Machine-learning estimates (not simulated directly)

ML-HSE06 gives amorphous Rh51Al30Si19 oxide (remark: a learned potential made the glass) a predicted band gap (tail states included) of 4.07 eV.
ML-HSE06 predicts that a-As₀.₃₈Se₀.₃₄Ge₀.₁₉Te₀.₀₉ (remark: a learned potential made the glass) has a predicted bandgap without tail states of 1.80 eV.